Estimates for ideal, clean interfaces

{"compound": "P-6m2 MoP(0001) on Cmce Ga(100)", "method": "surrogate r2SCAN+rVV10", "work per unit area to separate the interface into two free surfaces [J m⁻²]": 4.03}